Estimated by a model fitted to DFT

| Crystal | Space group | Case | Method | Result |
|---|---|---|---|---|
| 2H-WSe2 | P63/mmc | Zn on W's site next to a vacancy of W | ML-HSE | E_bind (positive means attraction) for neutral pair from neutral constituents 1.56 eV |
| 4H-SiC | - | Te_{Si}–Ge_{Si} pair | surrogate HSE | E_bind (positive means attraction) for (Ge_{Si}–Te_{Si}) (q = +2) from Ge_{Si} (q = 0) + Te_{Si} (q = +2) -0.06 eV |
| alpha-CaF2 | - | V_{F}–In_{Ca} pair | ML-estimated HSE | E_bind (positive means attraction) for neutral pair from neutral constituents 1.86 eV |
| ZnTe | - | C_{i}–V_{Te} pair | surrogate HSE | E_bind (positive means attraction) for (V_{Te}–C_{i}) (q = +2) from V_{Te} (q = +2) + C_{i} (q = 0) 1.13 eV |